# Properties predicted by machine learning for possibly hypothetical materials

ML-r2SCAN gives the (1 0 2) facet of intermetallic TcIn in Pnma a γ_surf of 1.16 J m-2.

ML-r2SCAN+rVV10 predicts that the (0 2 1) facet of lead thulium selenide PbTm₂Se₄ in Pnma has a γ_surf of 0.69 J m-2.

ML-PBEsol gives the (1 1 2) facet of Zr₆V₆ZnInFe₄Pt₆ in I4/mmm a γ_surf of 2.22 J m-2.

ML-r2SCAN+rVV10 gives the (1 1 2) facet of Sb₃Te₃Mo₄ in I4₁/a a γ_surf of 0.79 J m-2.

ML-r2SCAN+rVV10 gives the (0 1 1) facet of C₁₀H₁₁N₃O₃ in P1̄ a γ_surf of 0.14 J m-2.

ML-r2SCAN gives the (1 1 0) facet of AlGaGe₂Ru₄ in P4/mmm a γ_surf of 1.80 J m-2.

ML-r2SCAN predicts that the (1 1 0) facet of La₃YSb₄As₈ in Pm has a γ_surf of 0.65 J m-2.

ML-r2SCAN predicts that the (1 0 0) facet of intermetallic HfTa₅Pa₆ in Immm has a γ_surf of 1.89 J m-2.

ML-r2SCAN gives the (0 0 1) facet of intermetallic AlV₂AgPt₅ in P2 a γ_surf of 1.35 J m-2.

ML-r2SCAN+rVV10 gives the (0001) facet of Li₂CN₂ in R3̄ a γ_surf of 0.40 J m-2.

ML-r2SCAN+rVV10 gives the (0 1 0) facet of cadmium beryllium sulfide CdBeS₂ in Pmc2₁ a γ_surf of 0.58 J m-2.

ML-r2SCAN gives the (0 0 1) facet of Ag₂In₂TeSe₃ in C2 a γ_surf of 0.34 J m-2.